Estimates, from a fitted model

For each compound: ML-estimated band gap [eV]; ML-estimated Debye temperature Θ_D [K]
FeBi0.99Sb0.01Se3O9: 2.49 277
Tl4Ge(PS3)4: 2.49 170
Rb2Zn2(SeO4)3 (#198): 4.50 277
C0.8N0.2: 3.22 639
CaPd(NO3)4: 2.70 266
KCrSnO3.4S0.6: 2.10 373
CsSr2SnS4Br: 3.00 204
TiCo0.07Ni0.93O3: 2.46 594
NaHf2CoSn2O10: 2.91 456
AlCl6Sb: 3.92 155
In0.05Lu1.95O7Si2: 6.97 483
Li9N1.4S2.6: 2.91 609
V3As4H12Te20: 0.80 145
Ba4AsRu3O12: 0.50 340
ScAgSb2Se3S2: 1.05 198
CaS0.2Se0.8: 3.94 335